Estimates for ideal, clean interfaces

{"formula": "Ni₂Ge(100) [Pnma] covered by MnIr(110) [P4/mmm]", "xc": "ML-predicted r2SCAN+rVV10", "work of separation [J/m²]": 3.85}